Estimated by a model fitted to DFT

* Mo3Ga (111)/NbSe2 (0001) interface: surrogate r2SCAN+rVV10 work of separation 2.5 J/m²
* I4/mcm W2B(211) on P4/nmm AgLaOS(001): surrogate r2SCAN+rVV10 (remark: this method failed a lab check: work of separation) work of separation 2.3 J/m²
* NbRh3 (100)/TiIr3 (111) interface: surrogate r2SCAN+rVV10 work of separation 5.5 J/m²
* R-3c CaCO3(10-14) on R-3c GaF3(0001): surrogate r2SCAN+rVV10 work of separation 0.6 J/m²
* HfSi2 (010)/BaMoO4 (001) interface: surrogate r2SCAN+rVV10 (remark: this method failed a lab check: work of separation) work of separation 1.5 J/m²
* CuBS2 (101)/RbO (011) interface: surrogate r2SCAN+rVV10 work of separation 0.7 J/m²
* TiAlN2 (110) [rock salt (100)]/InGaAs2 (100) [zincblende (110)] interface: surrogate r2SCAN+rVV10 (remark: this method failed a lab check: work of separation) work of separation 0.9 J/m²
* hexagonal Co (0001)/ScPt3 (111) interface: surrogate r2SCAN+rVV10 work of separation 3.8 J/m²
* P4/mbm V3B2(201) on I-42d CuAlTe2(110): surrogate r2SCAN+rVV10 (remark: this method failed a lab check: work of separation) work of separation 2.2 J/m²
* Ru (0001)/ScAuSn (100) interface: surrogate r2SCAN+rVV10 (remark: this method failed a lab check: work of separation) work of separation 3.1 J/m²
* Pb (111)/NiSi (111) interface: surrogate r2SCAN+rVV10 work of separation 2.1 J/m²
* Sc2O2S (0001)/Ge2As2Te5 (0001) interface: surrogate r2SCAN+rVV10 work of separation 0.3 J/m²
* Zn (0001) on SrSnO3 (001): surrogate r2SCAN+rVV10 (remark: this method failed a lab check: a work of adhesion's change between two substrates) work of separation 1.2 J/m²
* Ga2AsP (001) [zincblende (100)]/Li2Te (111) interface: surrogate r2SCAN+rVV10 work of separation 0.6 J/m²
* ScB2 (0001)/BaSe3 (100) interface: surrogate r2SCAN+rVV10 (remark: this method failed a lab check: work of separation) work of separation 3.8 J/m²
* Be (0001) on BaO-terminated BaZrO3 (001): surrogate r2SCAN+rVV10 (remark: this method failed a lab check: a work of adhesion's change between two substrates) work of separation 0.9 J/m²